| crystal | space group | case | theory | remark | result |
|---|---|---|---|---|---|
| hexagonal ordered VSe1.5S0.5 | #187 | - | ML-r2SCAN+rVV10 | - | shear modulus 26 GPa |
| triclinic C9H11ClFNPd | #2 | - | ML-r2SCAN+rVV10 | - | conduction-band effective mass 9 m₀ |
| Zr2CoSb2 | P321 | - | ML-DFT (r2SCAN) | - | estimated energy band gap 0.0 eV |
| W–Hf–Fe–B metallic glass (48 at.% W, 26 at.% Hf, 9 at.% Fe and 17 at.% B) | - | - | ML-DFT (r2SCAN) | a learned potential made the glass | mass density 15.3 g/cc |
| a-Co–Cr–Si–B (46 at.% Co, 13 at.% Cr, 21 at.% Si and 20 at.% B) | - | - | ML-DFT (r2SCAN) | a learned potential made the glass | mass density 6.9 g/cc |
| Zn-doped Co at 650 K | - | - | ML-DFT (r2SCAN) | - | free energy of solute segregation to grain boundaries -0.2 eV |
| tetragonal potassium magnesium hydride (K3MgH5) | #140 | - | ML-hybrid DFT (HSE06) | - | high-frequency relative permittivity 2.7 |
| trigonal SrGeTeO6 | #149 | - | ML-DFT (r2SCAN) | - | electronic dielectric permittivity ε_el (r2SCAN meta-GGA) 3.2 |
| Fe–Nb–P metallic glass (82 at.% Fe, 9 at.% Nb and 9 at.% P) | - | - | ML-DFT (r2SCAN) | a learned potential made the glass | mass density 7.6 g/cc |
| monoclinic ScCu3Te4PSe3 | #12 | - | ML-DFT (r2SCAN) | - | bulk modulus B 28 GPa |
| a-HfBLaTiOx (Hf:B:La:Ti = 63:19:15:3) | - | - | ML-r2SCAN with HSE06's shift | a learned potential made the glass; this method failed a lab check | estimated E_g (Tauc) 4.9 eV |
| rhombohedral francium sodium vanadium oxide (FrNa2VO4) | #166 | - | ML-DFT (r2SCAN) | - | conduction-band effective mass 5 m₀ |
| tetragonal gold mercury gallium sulfide (AuHg2GaS4) | #121 | manganese dopant on a gallium site | ML-DD-RSH-CAM | further charges may be stable | (+/0) thermodynamic transition level above the valence band edge 0.1 eV |
| orthorhombic bismuth indium tantalum fluoride (BiIn2TaF8) | #65 | - | ML-DFT (r2SCAN) | - | conduction-band effective mass 1.4 m₀ |
| LaYCr2C3 | Cm | La and C on each other's sites, charge: 0 | ML-DFT (r2SCAN) | - | formation energy of a pair of neighbouring anti-site defects 6.0 eV |
| Bi3YTa12O36 | Cm | - | ML-HSEsol | - | estimated energy band gap 4.4 eV |
| a-As–Te–S (7 at.% As, 81 at.% Te and 12 at.% S) | - | - | ML-r2SCAN+rVV10 | a learned potential made the glass | E 19 GPa |
| monolayer arsenene on VTe2 | - | - | ML-r2SCAN+rVV10 | - | work of adhesion W_adh for rigid separation 0.3 J/m^2 |
| tetragonal intermetallic Hf4MnIn3 | #123 | (001) slab | ML-DFT (r2SCAN) | - | work function 4.1 eV |
| CuCrO2(1-102) [R-3m]/In6S7(101) [P2_1/m] heterojunction | - | - | ML-r2SCAN+rVV10 with HSE06 band edges | - | barrier height for holes going from CuCrO2 to In6S7 -0.8 eV |
| Y11Ir4Tl9 | R-3 | - | ML-DFT (r2SCAN) | - | estimated energy band gap 0.0 eV |
| orthorhombic scandium hafnium selenide (Sc2HfSe4) | #65 | (010) slab | ML-r2SCAN+rVV10 | - | work function 3.9 eV |
| hexagonal lithium radium tin sulfide (Li2RaSnS4) | #186 | - | ML-hybrid DFT (HSE06) | - | high-frequency relative permittivity 4.2 |
| rhombohedral Ca6La3Y3Ag9Rh2 | #148 | neutral yttrium vacancy defect, Y-rich regime | ML-DFT (r2SCAN) | - | energy of formation 1.7 eV |